ML estimates.

According to ML-r2SCAN, BiCu2Se3 (space group I4/m, tetragonal) has an imaginary dielectric function ε_2 (interband only) at 3 eV of 9.0. At the ML-r2SCAN level, Zr2PbSi3 (space group Pmmn) shows an imaginary dielectric function ε_2 (interband only) at 3 eV of 19.7. According to ML-r2SCAN, Pd4Zn9 (space group I-42m, tetragonal) has an imaginary dielectric function ε_2 (interband only) at 3 eV of 10.5. At the ML-r2SCAN level, Hf4MoBi (space group C2/m) shows an imaginary dielectric function ε_2 (interband only) at 3 eV of 20.3. According to ML-r2SCAN, CaGa3Zn (space group I4mm, tetragonal) has an imaginary dielectric function ε_2 (interband only) at 3 eV of 21.6. According to ML-r2SCAN, CaRhSr3 (space group Pm-3m, cubic) has an imaginary dielectric function ε_2 (interband only) at 3 eV of 4.65. According to ML-r2SCAN, AlRh4Th5 (space group P4/m, tetragonal) has an imaginary dielectric function ε_2 (interband only) at 3 eV of 15.0. At the ML-r2SCAN+U level, BiCu3O9Ti4 (space group P-3m1, trigonal) shows an imaginary dielectric function ε_2 (interband only) at 3 eV of 3.78. At the ML-r2SCAN level, Y5CuMg4 (space group P4/mmm) shows an imaginary dielectric function ε_2 (interband only) at 3 eV of 9.4. According to ML-r2SCAN, CrV2W (space group F-43m, cubic) has an imaginary dielectric function ε_2 (interband only) at 3 eV of 23.1. At the ML-r2SCAN level, YIrIn (space group Pmm2) shows an imaginary dielectric function ε_2 (interband only) at 3 eV of 14.3. According to ML-r2SCAN, Sr5Ga2Cu10Ag3 (space group C2/m) has an imaginary dielectric function ε_2 (interband only) at 3 eV of 6.43. At the ML-r2SCAN level, Cu8GaK3 (space group P3_121, trigonal) shows an imaginary dielectric function ε_2 (interband only) at 3 eV of 6.27. At the ML-r2SCAN level, Bi2NiPPt6 (space group R-3m, rhombohedral) shows an imaginary dielectric function ε_2 (interband only) at 3 eV of 14.8. At the ML-r2SCAN level, Hg2MgNi3 (space group I4_1/amd, tetragonal) shows an imaginary dielectric function ε_2 (interband only) at 3 eV of 12.9. At the ML-r2SCAN level, GeInMo4N2 (space group C2/m, monoclinic) shows an imaginary dielectric function ε_2 (interband only) at 3 eV of 18.1. According to ML-r2SCAN, Au2BaCaIn4 (space group Amm2, orthorhombic) has an imaginary dielectric function ε_2 (interband only) at 3 eV of 12.8. According to ML-r2SCAN+rVV10, TiO5 (space group Cmcm) has an imaginary dielectric function ε_2 (interband only) at 3 eV of 1.92. At the ML-r2SCAN level, InSe3Ti2Zr4 (space group Pm, monoclinic) shows an imaginary dielectric function ε_2 (interband only) at 3 eV of 12.9. At the ML-r2SCAN+rVV10 level, ordered La4As2.5P0.5 (space group I-4, tetragonal) shows an imaginary dielectric function ε_2 (interband only) at 3 eV of 10.0. At the ML-r2SCAN level, Au2Cu3 (space group Cmcm) shows an imaginary dielectric function ε_2 (interband only) at 3 eV of 7.44. According to ML-r2SCAN, Rh3RuTi4 (space group I4/mmm, tetragonal) has an imaginary dielectric function ε_2 (interband only) at 3 eV of 24.3. According to ML-r2SCAN, Mo2Zr3 (space group I4/mmm, tetragonal) has an imaginary dielectric function ε_2 (interband only) at 3 eV of 20.1. According to ML-r2SCAN, Mg8Pd2Ru (space group Immm, orthorhombic) has an imaginary dielectric function ε_2 (interband only) at 3 eV of 10.7.